Q: What does ML-r2SCAN+rVV10 with HSE06 band edges give for P63/mmc Ti2AlN(0001) on P4/nmm BaHfN2(001) (remark: this method failed a lab check)?
A: The barrier height ΦBn is 1.36 eV.

Q: What does ML-r2SCAN+rVV10 give for Sb(0001) on TaSi2(11−21) (C40 structure) (remark: this method failed a lab check)?
A: The work of separation (WoS) is 1.14 J m⁻².

Q: What does ML-DFT-HSE06 give for Li on Cd's site in Cu2CdSiTeSe3 (Cm) (remark: further charges may be stable)?
A: The acceptor level (0/-1) above Ev is 0.06 eV.

Task: estimate the ML-r2SCAN+D3 result for amorphous Sb6Si4As65Te25 (remark: a learned potential made the glass).
Answer: energy of formation 0.09 eV atom⁻¹

Task: estimate the ML-r2SCAN+rVV10 result for Al3AsTe3 (Cm).
Answer: effective mass of a hole (m*h) 0.61 mₑ

Q: What does ML-r2SCAN on a learned potential's paths give for Au migration by the vacancy mechanism in Sr5Au2 (C2/c) (path: the easiest)?
A: The E_mig is 1.34 eV.

Q: What does ML-HSE06 with spin–orbit coupling give for the GaAs1−xSbx (x = 0.0625)–In0.125Al0.6875Ga0.1875As0.875P0.125 heterointerface, (110) orientation, at the in-plane lattice constant of Ge (remark: this method failed a lab check)?
A: The conduction band offset Ec(second layer) − Ec(first layer) is 0.20 eV.

Q: What does ML-DFT-r2SCAN give for LaHf3Fe2B3 (I4/mmm) (remark: without LO-TO splitting)?
A: The highest-frequency Γ mode without LO–TO splitting is 547 cm⁻¹.

Task: estimate the ML-DFT-r2SCAN result for the (10-11) surface plane of CTa2Te2 (R-3m).
Answer: H2O adsorption energy using the regularized-restored SCAN (r²SCAN) functional -0.65 eV

Task: estimate the ML-DFT-HSE06 result for K3RbNaF5 (R-3c).
Answer: predicted band gap 7.97 eV

Task: estimate the ML-r2SCAN and r2SCAN+rVV10 result for GaNa3Se3 (P21/c).
Answer: electronic dielectric constant 4.30

Task: estimate the ML-DFT-r2SCAN result for the (111) surface plane of LaO12P3Pb3 (Cc).
Answer: surface energy γ 0.61 J m⁻²

Q: What does ML-r2SCAN on a learned potential's paths give for Co vacancy migration in L12 Co3V (path: the easiest)?
A: The E_mig is 1.15 eV.

Q: What does ML-r2SCAN with hybrid band edges give for an amorphous Ta0.9Hf0.1O2.45/SiGe3 stack (remark: a learned potential made the glass; this method failed a lab check)?
A: The conduction band offset (CBO, the insulator relative to the semiconductor) is 1.26 eV.

Q: What does ML-r2SCAN+rVV10 give for CsGeSe3Y (P21/m) (remark: without LO-TO splitting)?
A: The highest-frequency Γ mode without LO–TO splitting is 234 cm⁻¹.

Task: estimate the ML-DFT-HSE06 result for O8TiZn4Zr (C2/m).
Answer: predicted band gap 3.80 eV

Task: estimate the ML-r2SCAN+rVV10 result for the (001) surface of BaSb2Cl12 (P-1).
Answer: surface energy γ 0.10 J m⁻²

Q: What does ML-r2SCAN+rVV10 with HSE06 band edges give for C vacancy in C8H8Cu2N8 (P21/c) (remark: further charges may be stable)?
A: The acceptor level (0/-1) above Ev is 2.28 eV.

Q: What does ML-r2SCAN+rVV10 give for Sr(111) on NiSi2(111) (fluorite structure) (remark: this method failed a lab check)?
A: The work of separation (WoS) is 2.13 J m⁻².

Q: What does ML-DFT-r2SCAN give for the (10-1) surface plane of Nb2SSe2 (P21/m)?
A: The workfunction is 4.79 eV.

Task: estimate the ML-r2SCAN+rVV10 result for Zr23.5Sr14.6Sc2.4O47.5N11.9 glass (remark: a learned potential made the glass).
Answer: dens. 4.91 g cm⁻³

Q: What does ML-DFT-HSE06 give for CdK2O6S2 (R-3m)?
A: The predicted band gap is 5.50 eV.

Q: What does ML-r2SCAN+rVV10 give for the PtTe/single-layer WSi2N4 junction?
A: The energy per unit area to separate the interface into unrelaxed slabs is 0.30 J m⁻².

Q: What does ML-r2SCAN+rVV10 give for bilayer CaB2N2H10 (remark: this method failed a lab check)?
A: The interlayer separation energy is 0.277 J m⁻².